Properties predicted by machine learning for real and hypothetical materials (not first-principles results).

| Compound | Space group | System | Theory | Remark | Result |
|---|---|---|---|---|---|
| Al4LaTa | #65 | - | ML-DFT-r2SCAN | - | K0 98 GPa |
| Ti2PSe2 (2L) | - | - | ML-r2SCAN+rVV10 | this method failed a lab check | separation energy per unit area 0.374 J/m^2 |
| Ge13Sb7Te48Se32 glass (at.%) | - | - | ML-r2SCAN+D3 | a learned potential made the glass | formation energy -0.01 eV per atom |
| LuAgSnTe3 | Cmcm | - | ML-r2SCAN+rVV10 | - | average electron effective mass 0.35 m_e |
| I4/mmm Mn2Au(001) on I4mm BaSrTi2O6(110) [perovskite (100)] | - | - | ML-r2SCAN+rVV10 with HSE06 band edges | this method failed a lab check | n-type Schottky barrier 0.18 eV |
| CaCs2O7V2 | #14 | - | ML-DFT-HSE06 | - | high-frequency dielectric constant ε∞ 2.89 |
| (120)-oriented CuSr surface | #57 | - | ML-r2SCAN+rVV10 | - | workfunction 2.69 eV |
| LaN3Ta | #8 | - | ML-DFT-r2SCAN | - | ΔHf -1.39 eV per atom |
| FeNd2O18Ta3Ti3 | #1 | - | ML-DFT-r2SCAN | - | isotopically pure average lattice thermal conductivity at room temperature (r2SCAN, BTE) 2.98 W/m-K |
| Ba2O6RhTe | #166 | - | ML-DFT-r2SCAN | - | hole effective mass mp* 2.74 m_e |
| BiCa2O6Rb3 | #12 | - | ML-DFT-r2SCAN | - | hole effective mass mp* 3.9 m_e |
| ordered Ni6Sn2.5Ge2.5 | #65 | - | ML-DFT-r2SCAN | - | G-modulus 63 GPa |
| crystalline AgPt on amorphous HfO2 | - | - | ML-DFT-r2SCAN | a learned potential made the glass; this method failed a lab check | EWF 4.90 eV |
| amorphous Si65Y35 oxynitride with 14% N | - | - | ML-r2SCAN+rVV10 | a learned potential made the glass | formation energy -3.00 eV per atom |
| (321)-oriented Ca2O16Tc7 surface | #121 | - | an ML model of the study of adsorption in HSE06+D4 (starting from r2SCAN's structures) | - | adsorption energy of fluorine from HSE06 with the D4 dispersion correction -1.46 eV |
| Ti7Te6 | P-1 | (11-4) surface | ML-DFT-r2SCAN | - | workfunction 3.80 eV |